1L-MoSSe (S side down) contacted by TiS2 was studied in ML-r2SCAN+rVV10, where its work of adhesion W_adh for rigid separation equals 0.3 J/m2.
Within ML-r2SCAN+rVV10, 1L-PbI2 contacted by Ni(100) is found to have a work of adhesion W_adh for rigid separation of 1.8 J/m2.
Within ML-r2SCAN+rVV10, 1L-InSe contacted by AuIn2(111) is found to have a work of adhesion W_adh for rigid separation of 0.3 J/m2.
Within ML-r2SCAN+rVV10, 1L-SnO contacted by Au(110) is found to have a work of adhesion W_adh for rigid separation of 1.2 J/m2.
Within ML-r2SCAN+rVV10, 1L-ZrNCl contacted by 1T-TaS2 is found to have a work of adhesion W_adh for rigid separation of 0.2 J/m2.
1L-MoSe2 contacted by Td-MoTe2 was studied in ML-r2SCAN+rVV10, where its work of adhesion W_adh for rigid separation equals 0.3 J/m2.
1L-phosphorene contacted by As(01-12) was studied in ML-r2SCAN+rVV10, where its work of adhesion W_adh for rigid separation equals 0.4 J/m2.
1L-SnSe contacted by Pt(111) was studied in ML-r2SCAN+rVV10, where its work of adhesion W_adh for rigid separation equals 1.9 J/m2.
1L-SnSe contacted by Al(110) was studied in ML-r2SCAN+rVV10, where its work of adhesion W_adh for rigid separation equals 1.0 J/m2.
1L-MoSi2N4 contacted by PtTe was studied in ML-r2SCAN+rVV10, where its work of adhesion W_adh for rigid separation equals 0.3 J/m2.
Within ML-r2SCAN+rVV10, monolayer BiOI on Zn(10-10) is found to have a work of adhesion W_adh for rigid separation of 0.3 J/m2.
1L-BiOBr contacted by Cr(110) was studied in ML-r2SCAN+rVV10, where its work of adhesion W_adh for rigid separation equals 0.9 J/m2.
1L-SnS contacted by Zn(10-10) was studied in ML-r2SCAN+rVV10, where its work of adhesion W_adh for rigid separation equals 0.5 J/m2.
1L-Sb2Te3 contacted by TaN(100) was studied in ML-r2SCAN+rVV10, where its work of adhesion W_adh for rigid separation equals 1.9 J/m2.
1L-arsenene contacted by Pd(110) was studied in ML-r2SCAN+rVV10, where its work of adhesion W_adh for rigid separation equals 2.6 J/m2.
Within ML-r2SCAN+rVV10, 1L-SnSe contacted by W(110) is found to have a work of adhesion W_adh for rigid separation of 3.8 J/m2.